ML-r2SCAN meta-GGA predicts that Ru2ZrAs (space group P4/mmm) has an interband imaginary permittivity ε″ at 3 eV of 23.6.
ML-r2SCAN meta-GGA gives Ga2Ge (space group C2) an interband imaginary permittivity ε″ at 3 eV of 20.6.
ML-r2SCAN meta-GGA predicts that PdIr2Ga (space group Fm-3m) has an interband imaginary permittivity ε″ at 3 eV of 13.8.
ML-r2SCAN meta-GGA predicts that Sr3Al13Zn4Ga (space group R-3m) has an interband imaginary permittivity ε″ at 3 eV of 14.6.
ML-r2SCAN meta-GGA gives tetragonal Cr2AuO4 (space group I41/a, tetragonal) an interband imaginary permittivity ε″ at 3 eV of 3.07.
ML-r2SCAN meta-GGA gives monoclinic MnNbGaIr3 (space group C2/m, monoclinic) an interband imaginary permittivity ε″ at 3 eV of 25.2.
ML-r2SCAN meta-GGA gives orthorhombic Ca8Ag2Au3 (space group Cmcm, orthorhombic) an interband imaginary permittivity ε″ at 3 eV of 2.35.
ML-r2SCAN meta-GGA gives ScIn3Ru4 (space group Cmcm) an interband imaginary permittivity ε″ at 3 eV of 14.0.
ML-r2SCAN meta-GGA predicts that orthorhombic ThRu2B2 (space group Fddd, orthorhombic) has an interband imaginary permittivity ε″ at 3 eV of 16.8.
ML-r2SCAN meta-GGA predicts that tetragonal AlSc2Ca3 (space group P4/mmm, tetragonal) has an interband imaginary permittivity ε″ at 3 eV of 5.63.
ML-r2SCAN meta-GGA gives tetragonal Mg5Ti2Ni (space group P4/mmm, tetragonal) an interband imaginary permittivity ε″ at 3 eV of 13.3.
ML-r2SCAN meta-GGA predicts that orthorhombic ZnPd6Cu5 (space group Cmmm, orthorhombic) has an interband imaginary permittivity ε″ at 3 eV of 10.2.
ML-r2SCAN meta-GGA predicts that tetragonal Sn3Zn (space group P4/mmm, tetragonal) has an interband imaginary permittivity ε″ at 3 eV of 6.99.
ML-r2SCAN meta-GGA gives Sr4Mg12Cu12SnGe3 (space group P4mm) an interband imaginary permittivity ε″ at 3 eV of 8.3.
ML-r2SCAN meta-GGA predicts that monoclinic YMgCo6Ni16 (space group Pm, monoclinic) has an interband imaginary permittivity ε″ at 3 eV of 13.0.
ML-r2SCAN meta-GGA predicts that La3Ga3Au8 (space group Immm) has an interband imaginary permittivity ε″ at 3 eV of 9.0.
ML-r2SCAN meta-GGA predicts that EuHf10 (space group Im-3) has an interband imaginary permittivity ε″ at 3 eV of 14.9.
ML-r2SCAN meta-GGA predicts that orthorhombic Th2NiB10 (space group Pbam, orthorhombic) has an interband imaginary permittivity ε″ at 3 eV of 9.4.
ML-r2SCAN+rVV10 predicts that rhombohedral Sb10Te3 (space group R-3m, rhombohedral) has an interband imaginary permittivity ε″ at 3 eV of 14.5.
ML-r2SCAN meta-GGA gives hexagonal Zr9Co2Cu9Ir12 (space group P63/mmc, hexagonal) an interband imaginary permittivity ε″ at 3 eV of 19.7.
ML-r2SCAN meta-GGA predicts that orthorhombic MgPd4Ag (space group Aea2, orthorhombic) has an interband imaginary permittivity ε″ at 3 eV of 10.2.
ML-r2SCAN meta-GGA predicts that monoclinic Hf4Au5Ga (space group C2/m, monoclinic) has an interband imaginary permittivity ε″ at 3 eV of 11.5.
ML-r2SCAN meta-GGA predicts that W5Mo4Ni (space group P4/mmm) has an interband imaginary permittivity ε″ at 3 eV of 22.3.
ML-r2SCAN meta-GGA gives monoclinic Y8Li2In (space group C2/m, monoclinic) an interband imaginary permittivity ε″ at 3 eV of 8.8.